* Ag4HfSc3 in R-3m, (01-18) slab: ML-r2SCAN r²SCAN ΔE_ads(H) -1.01 eV
* Pd10SrSb6 in Pnma, (100) slab: ML-r2SCAN r²SCAN ΔE_ads(H) -0.25 eV
* Nb2Ru2Sr in Fddd, (001) slab: an ML model of the study of adsorption in HSE06 (starting from r2SCAN's structures) DFT-HSE06 adsorption energy of atomic hydrogen -0.90 eV
* FeY3O6 in Cmc21, (001) slab: an ML model of the study of adsorption in HSE06 (starting from r2SCAN's structures) OH adsorption energy (HSE06) 0.37 eV
* Co4LiP12 in Im-3, (100) slab: ML-BEEF-vdW, on RPBE's structures ΔE_CO* (BEEF-vdW) -1.21 eV
* AgHf2C in P63/mmc, (10-13) slab: an ML model of the study of adsorption in HSE06 (starting from r2SCAN's structures) DFT-HSE06 adsorption energy of atomic sulfur -3.62 eV
* OsYbO3 in Cmcm, (001) slab: an ML model of the study of adsorption in HSE06 (starting from r2SCAN's structures) DFT-HSE06 adsorption energy of atomic oxygen 0.72 eV
* Al2Ag4Y3 in C2/m, (10-1) slab: ML-r2SCAN r²SCAN ΔE_ads(H) -0.75 eV
* Te8Ge5As3Se8 in P1, (02-1) slab: an ML model of the study of adsorption in HSE06+D4 (starting from r2SCAN's structures) E_ads of CH3 (HSE06+D4) 0.40 eV
* MoSiB in C2/m, (102) slab: an ML model of the study of adsorption in HSE06+D4 (starting from r2SCAN's structures) E_ads of CO (HSE06+D4) -1.74 eV
* InCoS2 in I-42d, (110) slab: ML-RPBE Ead of O using RPBE 1.51 eV
* TaHoBa2O6 in Fm-3m, (211) slab: an ML model of the study of adsorption in HSE06 (starting from r2SCAN's structures) OH adsorption energy (HSE06) 0.28 eV
* ScCo3Ir2 in P-3m1, (10-14) slab: ML-RPBE Ead of S using RPBE -2.34 eV
* Ir3MnTb2 in P63/mmc, (20-23) slab: an ML model of the study of adsorption in HSE06+D4 (starting from r2SCAN+rVV10's structures) E_ads of CO (HSE06+D4) -2.99 eV
* AlCuNi6 in P4/mmm, (101) slab: ML-r2SCAN r²SCAN ΔE_ads(H) -0.74 eV
* MoInO2 in P2/c, (100) slab: ML-r2SCAN r²SCAN ΔE_ads(F) -0.81 eV